Surrogate-model predictions for real and hypothetical materials (not simulated directly)

With ML-r²SCAN+rVV10, we obtain for SrGaMgSbGe (space group P2_1, monoclinic) (300 K) a median lifetime of heat-carrying phonons of 13 ps.
With ML-r²SCAN+U, we obtain for La2Lu8TiCoO16 (space group P-1, triclinic) a lattice vibrational free energy at 50 K of 55 meV/atom.
With ML-r²SCAN with HSE06 band edges, we obtain for GdSi2 on AlGaN2(0001) (remark: this method failed a lab check; 4f levels left out) a hole Schottky barrier of 3.0 eV.
With ML-r²SCAN+rVV10, we obtain for SrPa2S6 (space group P-31m, trigonal) (300 K) a phonon frequency below which 90% of the heat is carried of 91 cm⁻¹.
Calculations on MgCd4Se5 (space group R3m) with ML-r²SCAN+rVV10 yield an E(VB) − E(VB−1) of 0.00 eV.
Calculations on amorphous Co68Ge20Ga12 oxide with ML-r²SCAN+rVV10 (remark: a learned potential made the glass) yield a bond length averaged over all bonds of 1.93 angstrom.
Calculations on ScYSe3 (space group Pnma, orthorhombic) with ML-r²SCAN+rVV10 and r²SCAN yield an electron polaron stabilization energy of 48 meV.
With ML-r²SCAN+rVV10 and r²SCAN, we obtain for SnMgPo2 (space group Pmc2_1, orthorhombic) a largest thin-film piezoelectric coefficient e31,f of 0.25 C/m2.